According to ML-r²SCAN+rVV10, the cubic Ar(100)/kesterite-type Cu$_2$ZnSnS$_4$(100) interface (remark: this method failed a lab check) has a work of separation of 0.1 J/m².

At the ML-r²SCAN+rVV10 level, the cubic BaF$_2$(110)/cubic Ca(111) interface, lattice match 2 (remark: this method failed a lab check) shows a work of separation of 0.8 J/m².

At the ML-r²SCAN+rVV10 level, the β-Co(110)/tetragonal CaMoO$_4$(001) interface (remark: this method failed a lab check) shows a work of separation of 1.2 J/m².

At the ML-r²SCAN+rVV10 level, the skutterudite CoSb$_3$(110)/orthorhombic ScAlN$_2$(010) [wurtzite (10-10)] interface (remark: this method failed a lab check) shows a work of separation of 1.7 J/m².

At the ML-r²SCAN+rVV10 level, P6/mmm NbB2(11-20) on Pnma TiB(101) (remark: this method failed a lab check) shows a work of separation of 5.3 J/m².

According to ML-r²SCAN+rVV10, the cubic ScPt(111)/orthorhombic Cu$_2$GeTe$_3$(010) interface (remark: this method failed a lab check) has a work of separation of 1.8 J/m².

According to ML-r²SCAN+rVV10, the cubic SrPd$_2$(111)/tetragonal AlGaAs$_2$(112) [zincblende (110)] interface (remark: this method failed a lab check) has a work of separation of 1.5 J/m².

According to ML-r²SCAN+rVV10, the tetragonal GeO$_2$(101)/B3 AlSb(110) interface (remark: this method failed a lab check) has a work of separation of 1.3 J/m².

According to ML-r²SCAN+rVV10, the rhombohedral ZnPdF$_6$(01$\bar{1}$2)/orthorhombic MoO$_3$(100) interface (remark: this method failed a lab check) has a work of separation of 0.2 J/m².

At the ML-r²SCAN+rVV10 level, the rhombohedral RbLaO$_2$(10$\bar{1}$4)/cubic ScNiBi(110) interface (remark: this method failed a lab check) shows a work of separation of 0.9 J/m².

At the ML-r²SCAN+rVV10 level, the tetragonal Pt$_2$Si(112)/low-BaSi$_2$O$_5$(100) interface (remark: this method failed a lab check) shows a work of separation of 0.4 J/m².

According to ML-r²SCAN+rVV10, P63/mmc BaAgP(10-10) on P42/mnm SnO2(100) (remark: this method failed a lab check) has a work of separation of 0.9 J/m².